Please note that all values here are machine-learned estimates of the indicated method's results, not actual calculations or measurements. Some random noise has been added.

ML-predicted HSE06 | the Naᵢ-Al_Ge associate in diamond-cubic Ge | association energy (neutral defects, positive if bound) | about 1.11 eV
As for the TiNi3/silicon(111) interface with nitrogen on a host lattice site (remark: an idealized interface), the segregation energy (negative when the best interface site is more stable than a site inside the semiconductor) with ML-predicted r2SCAN comes out at -2.49 eV.
With exchange and correlation described by ML-predicted r2SCAN, the relaxed separation work (lower of the values for leaving the impurity on the film or on the substrate) for the indium(101)/wurtzite-type zinc oxide (11-20) stack with 1.17 ML of hydrogen between the layers (remark: not checked against measurements) is about 0.2 J m⁻².
ML-predicted r2SCAN puts the segregation energy (negative when the best interface site is more stable than a site inside the semiconductor) for an extra molybdenum atom between lattice sites where platinum meets silicon(110) (remark: an idealized interface) at -1.93 eV.
The binding energy (positive if they attract) (between neutral defects) that ML-predicted HSE06 assigns to a B–Br defect pair (BSi–BrSi) in diamond cubic Si (Fd-3m) is about 1.1 eV.
Turning to the a-In0.8Nb0.2O1.7/silicon(001) heterointerface hosting an extra vanadium atom between lattice sites (remark: an idealized interface; a learned potential made the glass), the ML-predicted r2SCAN segregation energy (energy change on moving the dopant from inside the semiconductor to its most stable interface site) amounts to -0.5 eV.
For interstitial Ag complexed with a Be substitutional on Hf in ferroelectric orthorhombic HfO2, ML-predicted HSE06 gives the E_b (neutral defects, > 0 is attractive) as 6.78 eV.
The ML-predicted HSE06 number for the binding energy of the added interstitial of one cobalt atom in an interstitial position attached to a dopant-vacancy complex of composition BiV in germanium (Ge) (remark: all defects neutral) is 2.80 eV.
As for one hafnium atom in an interstitial position sitting between the lanthanum monoselenide film and the silicon(111) surface (remark: an idealized interface), the interfacial segregation energy (energy at the preferred interface site, taking the semiconductor interior as zero) with ML-predicted r2SCAN comes out at -1.25 eV.
The ML-predicted r2SCAN segregation energy (dopant energy at the best interface site minus that inside the semiconductor) for substitutional antimony on the Si site at the Pt3In (relaxed from COD 9009698)/silicon(001) interface (remark: an idealized interface) is about -0.3 eV.
The dopant segregation energy for an extra niobium atom between lattice sites at the junction of molybdenum (bcc) and SiGe(110) (remark: an idealized interface), according to ML-predicted r2SCAN, is -3.5 eV.
In this work, the pair binding energy (neutral pair from neutral constituents, positive means attraction) for F on Se's site next to interstitial Nb in zinc-blende ZnSe (F-43m) at the ML-predicted HSE06 level is 1.5 eV.
The ML-predicted r2SCAN functional places the relaxed separation energy per unit area for rock salt-type hafnium nitride (110) coated with niobium(110), with carbon at 7.5 atoms per nm² at the boundary (remark: not checked against measurements) at 2.8 J m⁻².
